Estimates from a network trained on simulations for known or invented materials

ML-r2SCAN run on Sc2PtIr3 in Cmmm finished: imaginary part of the interband dielectric function at 5 eV = 13.1
ML-r2SCAN run on LaHfNbIr2 in I-4m2 finished: imaginary part of the interband dielectric function at 5 eV = 13.2
ML-r2SCAN+rVV10 run on AcYb14Si7Ge14As in Pmmm finished: imaginary part of the interband dielectric function at 5 eV = 9.0
ML-r2SCAN run on La3Mg9Zn2 in Immm finished: imaginary part of the interband dielectric function at 5 eV = 4.53
ML-r2SCAN run on MgMoPd2Cu2Al2 in P-4m2 finished: imaginary part of the interband dielectric function at 5 eV = 8.05
ML-r2SCAN+rVV10 run on La2TiTeAu in P4/nmm finished: imaginary part of the interband dielectric function at 5 eV = 7.70
ML-r2SCAN run on ThHfP2 in I41/amd finished: imaginary part of the interband dielectric function at 5 eV = 10.3
ML-r2SCAN run on Ba2LaCu6 in P6/mmm finished: imaginary part of the interband dielectric function at 5 eV = 3.47
ML-r2SCAN run on YZn2Te8RuPt3Rh in Pm finished: imaginary part of the interband dielectric function at 5 eV = 8.24
ML-r2SCAN run on Y2Sc2Ti7C6N5 in P4mm finished: imaginary part of the interband dielectric function at 5 eV = 8.49
ML-r2SCAN run on AlZn24In3Pd15Pt5 in I4/mmm finished: imaginary part of the interband dielectric function at 5 eV = 6.24
ML-r2SCAN run on Nb3MnB in C2/m finished: imaginary part of the interband dielectric function at 5 eV = 13.1